| Crystal | Theory | Remark | Φ<sub>Bn</sub> [eV] |
|---|---|---|---|
| lead on H-terminated diamond(100) | ML-r2SCAN with HSE06 band edges | this method failed a lab check | 4.9 |